Learned estimates of DFT results (not calculations).

Zn0.4375Cd0.5625Se/Ge on a (110) GaAs substrate by ML-HSE06 + SOC (remark: this method failed a lab check) -> electron barrier from the first layer into the second 0.3 eV
fcc Rh (100)/α-B6O (01-12) contact by ML-r2SCAN+rVV10 with HSE06 band edges (remark: this method failed a lab check) -> electron barrier 1.5 eV
Cu (111) bonded to SrMoO4 (112) by ML-r2SCAN+rVV10 (remark: this method failed a lab check) -> work of separation 0.7 J/m²
GeSi3O8 [P3221], interstitial H by an ML model of the study of a defect (r2SCAN, against HSE06's band edges) (remark: further charges may be stable) -> defect's formation energy in mid-gap, under the growth that favours it 1.3 eV
germanium dioxide [I4/m, #87], oxygen vacancy migration, ion charge: -2, path: the easiest by ML-r2SCAN on a learned potential's paths -> migration barrier 1.1 eV
SnPtNiLi [F-43m, #216] by ML-hybrid DFT (HSE06) -> predicted band gap 0.0 eV
Sr6P3Se [P21/c] by ML-hybrid DFT (HSE06) -> predicted band gap 0.0 eV
Zn3In2S6 bilayer by ML-r2SCAN+rVV10 (remark: this method failed a lab check) -> work of separation 0.50 J/m²